Machine-learning estimates, not calculations

| Formula | Space group | Case | Method | Migration barrier [eV] |
|---|---|---|---|---|
| 4H-silicon carbide | P63mc, No. 186 | diffusion of Si-site Ta via Si vacancies, singly positive | ML-predicted DFT-HSE06 | 6.25 |